| Formula | Space group | Case | Method | Remark | Result |
|---|---|---|---|---|---|
| F2 N1 O2 P1 Zr1 | I-4, no. 82 | - | ML-r2SCAN+rVV10 | - | conduction-band effective mass along c 5 mₑ |
| BiS2 | C2/m | - | ML-r2SCAN+SOC | - | r²SCAN energy gap with spin-orbit interaction 0.9 eV |
| KPOF5 | R3 | - | ML-DFT-HSE06 | - | predicted minimum vertical gap between the valence and conduction bands 6.1 eV |
| Ge0.47Al0.39B0.14Ox glass | - | - | ML-r2SCAN+rVV10 | a learned potential made the glass | average cation CN 4.2 |
| BaAgPt2Zn2 | P-3m1 | - | ML-DFT-r2SCAN | - | v_l 3.4 km/s |
| Cl8 Ra1 Sr3 | I4/mmm, no. 139 | (114)-oriented surface | ML-r2SCAN+rVV10 | - | energy of filled surface states above the top of the valence band 0.28 eV |
| Ru3Ga2Sn | P4/mmm | - | ML-DFT-r2SCAN | - | minimum plasma energy ħω_p 5.9 eV |
| LaFe3O6 | Pna21 | - | ML-r2SCAN+U shifted to the HSE06 gap | - | refractive index in the long-wavelength limit 2.1 |